Output of a DFT surrogate for possibly hypothetical materials.

When the InAs–Al0.9375In0.0625Sb heterointerface on a (001) AlAs0.25Sb0.75 substrate is calculated with ML-HSE06 + SOC (remark: this method failed a lab check), the electron barrier from InAs into In0.0625Al0.9375Sb is 1.29 eV. We ran ML-HSE06 + SOC on the Ga0.5Al0.5As–AlSb0.75As0.25 heterointerface on a (110) Sn substrate (remark: this method failed a lab check) and found that its electron barrier from Al0.5Ga0.5As into AlAs0.25Sb0.75 is 0.76 eV. We ran ML-HSE06 + SOC on the Hg0.5Cd0.5S0.625Se0.375–ZnTe0.6875S0.3125 heterointerface on a (110) InP substrate (remark: this method failed a lab check) and found that its electron barrier from Hg0.5Cd0.5S0.625Se0.375 into ZnS0.3125Te0.6875 is 1.36 eV. We ran ML-HSE06 + SOC on the Ga0.8125Al0.1875N–In0.125Al0.3125Ga0.5625N heterointerface on a (0001) GaN substrate (remark: this method failed a lab check) and found that its electron barrier from Al0.1875Ga0.8125N into In0.125Al0.3125Ga0.5625N is -0.23 eV. When Zn0.4375Cd0.5625Se/In0.5625Al0.4375P0.625Sb0.375 on InP(001) is calculated with ML-HSE06 + SOC (remark: this method failed a lab check), the electron barrier from Zn0.4375Cd0.5625Se into In0.5625Al0.4375P0.625Sb0.375 is 0.70 eV. We ran ML-HSE06 + SOC on the In0.8125Ga0.1875As0.6875P0.3125–In0.875Ga0.125As0.75P0.25 heterointerface on a (001) InAs substrate (remark: this method failed a lab check) and found that its electron barrier from In0.8125Ga0.1875As0.6875P0.3125 into In0.875Ga0.125As0.75P0.25 is -0.04 eV. When Al0.625Ga0.375As0.875Sb0.125/GaAs on GaP(001) is calculated with ML-HSE06 + SOC (remark: this method failed a lab check), the electron barrier from Al0.625Ga0.375As0.875Sb0.125 into GaAs is 0.31 eV. When the Ga0.25In0.75P–Ga0.125In0.875P heterointerface on a (110) InP substrate is calculated with ML-HSE06 + SOC (remark: this method failed a lab check), the electron barrier from In0.75Ga0.25P into In0.875Ga0.125P is 0.01 eV.